ML estimates for real and hypothetical materials:

1. amorphous Si66B34 oxynitride with 17% N: ML-r2SCAN with HSE06's shift (remark: a learned potential made the glass; this method failed a lab check) index of refraction at 633 nm 1.540
2. tantalum silicon titanium gallium oxide glass (Ta0.45Si0.32Ti0.14Ga0.09O2.18): ML-r2SCAN with HSE06's shift (remark: a learned potential made the glass; this method failed a lab check) index of refraction at 633 nm 1.884
3. amorphous Te63Al22Cu15 oxynitride with 47% N: ML-r2SCAN with HSE06's shift (remark: a learned potential made the glass; this method failed a lab check) index of refraction at 633 nm 2.232
4. amorphous N46Al40Na14 oxide: ML-r2SCAN with HSE06's shift (remark: a learned potential made the glass; this method failed a lab check) index of refraction at 633 nm 1.639
5. tellurium barium oxide glass (Te0.65Ba0.35O1.65): ML-r2SCAN with HSE06's shift (remark: a learned potential made the glass; this method failed a lab check) index of refraction at 633 nm 1.956
6. amorphous Al37Ba25Si25B13 oxide: ML-r2SCAN with HSE06's shift (remark: a learned potential made the glass; this method failed a lab check) index of refraction at 633 nm 1.615
7. aluminum tantalum hafnium oxide glass (Al0.46Ta0.42Hf0.12O1.98): ML-r2SCAN with HSE06's shift (remark: a learned potential made the glass; this method failed a lab check) index of refraction at 633 nm 1.937
8. titanium hafnium lanthanum oxide glass (Ti0.51Hf0.39La0.1O1.95): ML-r2SCAN with HSE06's shift (remark: a learned potential made the glass; this method failed a lab check) index of refraction at 633 nm 2.233
9. Si34.8Mg4.7O32.6N27.8 glass: ML-r2SCAN with HSE06's shift (remark: a learned potential made the glass; this method failed a lab check) index of refraction at 633 nm 1.757
10. amorphous Ta62Ti26Al8Sr4 oxide: ML-r2SCAN with HSE06's shift (remark: a learned potential made the glass; this method failed a lab check) index of refraction at 633 nm 2.120
11. amorphous Ni73Bi27 oxide: ML-r2SCAN with HSE06's shift (remark: a learned potential made the glass; this method failed a lab check) index of refraction at 633 nm 2.204
12. silicon zirconium yttrium oxide glass (Si0.53Zr0.34Y0.13O1.935): ML-r2SCAN with HSE06's shift (remark: a learned potential made the glass; this method failed a lab check) index of refraction at 633 nm 1.779
13. Si18Al11.6Hf10.4O31.2N28.8 glass: ML-r2SCAN with HSE06's shift (remark: a learned potential made the glass; this method failed a lab check) index of refraction at 633 nm 1.993
14. bismuth tellurium yttrium oxide glass (Bi0.48Te0.34Y0.18O1.67): ML-r2SCAN with HSE06's shift (remark: a learned potential made the glass; this method failed a lab check) index of refraction at 633 nm 2.220
15. tin silicon zirconium indium oxide glass (Sn0.33Si0.27Zr0.26In0.14O1.93): ML-r2SCAN with HSE06's shift (remark: a learned potential made the glass; this method failed a lab check) index of refraction at 633 nm 1.922
16. lanthanum zirconium aluminum oxide glass (La0.4Zr0.35Al0.25O1.675): ML-r2SCAN with HSE06's shift (remark: a learned potential made the glass; this method failed a lab check) index of refraction at 633 nm 2.018
17. amorphous La72Y20Na8 oxide: ML-r2SCAN with HSE06's shift (remark: a learned potential made the glass; this method failed a lab check) index of refraction at 633 nm 2.043
18. barium silicon boron oxide glass (Ba0.43Si0.3B0.27O1.435): ML-r2SCAN with HSE06's shift (remark: a learned potential made the glass; this method failed a lab check) index of refraction at 633 nm 1.669
19. amorphous Si71La21B8 oxynitride with 42% N: ML-r2SCAN with HSE06's shift (remark: a learned potential made the glass; this method failed a lab check) index of refraction at 633 nm 1.846
20. Si22.5Al14.1Ca7.5O20.1N35.7 glass: ML-r2SCAN with HSE06's shift (remark: a learned potential made the glass; this method failed a lab check) index of refraction at 633 nm 1.903
21. zinc aluminum tin oxide glass (Zn0.36Al0.33Sn0.31O1.475): ML-r2SCAN with HSE06's shift (remark: a learned potential made the glass; this method failed a lab check) index of refraction at 633 nm 1.914
22. tantalum lead zirconium oxide glass (Ta0.39Pb0.34Zr0.27O1.855): ML-r2SCAN with HSE06's shift (remark: a learned potential made the glass; this method failed a lab check) index of refraction at 633 nm 2.188
23. amorphous Hf56Mg22Ge15P7 oxide: ML-r2SCAN with HSE06's shift (remark: a learned potential made the glass; this method failed a lab check) index of refraction at 633 nm 1.928
24. tin silicon indium oxide glass (Sn0.65Si0.3In0.05O1.975): ML-r2SCAN with HSE06's shift (remark: a learned potential made the glass; this method failed a lab check) index of refraction at 633 nm 1.878
25. amorphous Hf78Al12Ti10 oxide: ML-r2SCAN with HSE06's shift (remark: a learned potential made the glass; this method failed a lab check) index of refraction at 633 nm 2.085
26. tantalum germanium yttrium oxide glass (Ta0.47Ge0.45Y0.08O2.195): ML-r2SCAN with HSE06's shift (remark: a learned potential made the glass; this method failed a lab check) index of refraction at 633 nm 1.904
27. amorphous La75As25 oxide: ML-r2SCAN with HSE06's shift (remark: a learned potential made the glass; this method failed a lab check) index of refraction at 633 nm 2.002
28. Si32.2La8.2B2.6O10.3N46.8 glass: ML-r2SCAN with HSE06's shift (remark: a learned potential made the glass; this method failed a lab check) index of refraction at 633 nm 2.063
29. hafnium titanium lanthanum oxide glass (Hf0.37Ti0.33La0.3O1.85): ML-r2SCAN with HSE06's shift (remark: a learned potential made the glass; this method failed a lab check) index of refraction at 633 nm 2.145
30. zirconium titanium lanthanum hafnium oxide glass (Zr0.49Ti0.2La0.17Hf0.14O1.915): ML-r2SCAN with HSE06's shift (remark: a learned potential made the glass; this method failed a lab check) index of refraction at 633 nm 2.179
31. titanium tungsten silicon oxide glass (Ti0.55W0.26Si0.19O2.26): ML-r2SCAN with HSE06's shift (remark: a learned potential made the glass; this method failed a lab check) index of refraction at 633 nm 2.034
32. silicon aluminum phosphorus oxide glass (Si0.7Al0.17P0.13O1.98): ML-r2SCAN with HSE06's shift (remark: a learned potential made the glass; this method failed a lab check) index of refraction at 633 nm 1.480